Calculated results with some random noise added

monoclinic HfO2, silicon replacing a hafnium atom next to substitutional yttrium on the hafnium sublattice by approximate HSE06 (remark: some electrons of Si_Hf–Y_Hf(-3) may be the host's own; some electrons of Si_Hf(-2) may be the host's own) → binding energy associated with Si_Hf(-2) + Y_Hf(-1) → Si_Hf–Y_Hf(-3) -0.22 eV